Estimated by a model fitted to DFT

monoclinic hafnium oxide, Ti atom occupying a Hf lattice site next to a Br atom occupying an O lattice site; surrogate DFT-HSE06; pairing energy ((Br_O–Ti_Hf)• formed from Br_O• + Ti_Hf×, positive means attraction) 0.67 eV
monoclinic zirconia in P2₁/c, F interstitial defect next to a W atom occupying a Zr lattice site; surrogate DFT-HSE06 (remark: shallow levels aren't counted); ε(+2/+1) − Ev 0.66 eV
tetragonal strontium titanate, Sn atom occupying a Ti lattice site next to a Mg atom occupying a Sr lattice site; surrogate DFT-HSE06; pairing energy (neutral pair from neutral constituents, positive means attraction) -0.08 eV
diamond cubic Si in Fd-3m, Ga on Si's site next to K on Si's site; estimated DFT-HSE06; pairing energy ((Ga_Si–K_Si)• formed from Ga_Si′ + K_Si••, positive means attraction) 1.55 eV
zinc-blende indium phosphide, Zr atom occupying an In lattice site next to a Zr atom occupying an In lattice site; ML-DFT-HSE06; pairing energy ((Zr_In–Zr_In)•• formed from Zr_In• + Zr_In•, positive means attraction) -0.29 eV
monoclinic ordered Hf₀.₅Zr₀.₅O₂ in Pc, Fe interstitial defect next to an Al atom occupying a Hf lattice site, an ordered alloy; surrogate DFT-HSE06; pairing energy ((Al_Hf–Feᵢ)′′ formed from Al_Hf′ + Feᵢ′, positive means attraction) 0.37 eV
bixbyite scandium oxide, Sc self-interstitial next to a C atom occupying a Sc lattice site; surrogate DFT-HSE06 (remark: shallow levels aren't counted); ε(0/−2) − Ev 4.51 eV
h-boron nitride, Ti atom occupying a B lattice site next to an Al atom occupying a B lattice site; ML-estimated DFT-HSE06; pairing energy (Fermi energy at mid-gap, positive means attraction) 0.29 eV
wurtzite aluminum nitride, S atom occupying a N lattice site next to a Mn atom occupying an Al lattice site; ML-DFT-HSE06 (remark: shallow levels aren't counted); ε(+1/0) − Ev 1.79 eV
wurtzite BeO in P63mc, Li on Be's site next to Ti on Be's site; estimated DFT-HSE06; pairing energy ((Li_Be–Ti_Be)′ formed from Li_Be′ + Ti_Be×, positive means attraction) 0.2 eV
fcc iridium, Vac_Ir-mediated Nb_Ir diffusion; ML-DFT-r2SCAN; migration barrier 2.47 eV
3C-SiC in F-43m, Al on Si's site next to Cl on C's site; ML-DFT-HSE06; pairing energy ((Al_Si–Cl_C)× formed from Al_Si′ + Cl_C•, positive means attraction) 1.37 eV